Approximate values from a learned model for materials that may not exist

[ML-r2SCAN] YMg2Sn2B2Ir7 [P-3m1], V(Sn)^{0} center, Sn-rich: E_form = 2.03 eV
[ML-r2SCAN+rVV10 with HSE06 band edges] tetragonal AlGaAs2(100) [zincblende (110)]/cubic KCl(100): band offset VBM(film) − VBM(substrate) = 3.30 eV
[ML-r2SCAN+rVV10] (100)-oriented YTc4Si surface [Cmcm]: E_surf = 2.43 J/m^2
[ML-r2SCAN+rVV10] (10-11)-oriented SrAuAs surface [P63/mmc]: E_surf = 0.93 J/m^2
[ML-r2SCAN with HSE06 band edges] ScSn2 on Ge(001) (remark: this method failed a lab check): Schottky barrier height for electrons = 0.21 eV
[ML-HSE06] (001)-oriented Nb2As4O15 surface [P21], from the bulk band edges: ionization energy = 10.39 eV
[ML-r2SCAN+rVV10] cubic RbH(100)/TiO2(101) [I41/amd] interface (remark: this method failed a lab check): work of interfacial separation = 0.55 J/m^2
[ML-r2SCAN] Mg6SnPd4CO18 [P63/m]: electron effective mass = 3.1 m_e
[ML-r2SCAN] Ca2GaVO6 [P21/c]: ε_elec from r2SCAN = 5.86
[ML-r2SCAN] Mn7Al3Pd8Au7 [Cmcm]: G = 43.9 GPa
[ML-r2SCAN] Ti4MoN4 [I4/m]: G = 170 GPa
[ML-r2SCAN] KAc4Tl3Te8 [P-1]: ε_s = 20.3
[ML-HSE06] ZrZn10Co4GeAu [P4/mmm]: predicted bandgap = 0.00 eV
[ML-r2SCAN+rVV10] BaNbSe3F [P21/c], (100) surface: ionization energy = 5.67 eV
[an ML model of a dielectric-dependent hybrid + spin-orbit coupling] BaHf0.5Ti0.5O3/Sr0.5Pb0.5Zr0.25Ti0.75O3 on LaInO3(001) (remark: this method failed a lab check): band offset CBM(second layer) − CBM(first layer) = -0.68 eV
[ML-HSE06] CsMgNiCl6 [C2]: predicted bandgap = 1.50 eV
[ML-r2SCAN+rVV10] amorphous Zn83W11Bi6 oxide (remark: a learned potential made the glass): dens. = 6.22 g cm⁻³
[ML-r2SCAN] La7Al [P-3m1]: predicted bandgap = 0.00 eV
[ML-r2SCAN+rVV10] La6Mg2ON [Fm-3m]: enthalpy of formation = -1.04 eV per atom
[ML-r2SCAN+rVV10] Cd14SnSe16 [I4mm]: incompressibility = 49.4 GPa
[ML-r2SCAN] cesium hexafluoroplatinate(IV) [Fm-3m]: enthalpy of formation = -2.42 eV per atom
[ML-r2SCAN] Ba2Tc3Sn3 [P-6m2], pair of Sn_Tc and Tc_Sn antisite defects, charge: 0: formation energy of a close antisite pair = 2.26 eV
[ML-r2SCAN+U] HfVF6 [C2/m]: predicted bandgap = 2.90 eV
[ML-r2SCAN+rVV10] amorphous Zr0.46Y0.28Hf0.26O0.744N0.744 (remark: a learned potential made the glass): E_form = -2.69 eV per atom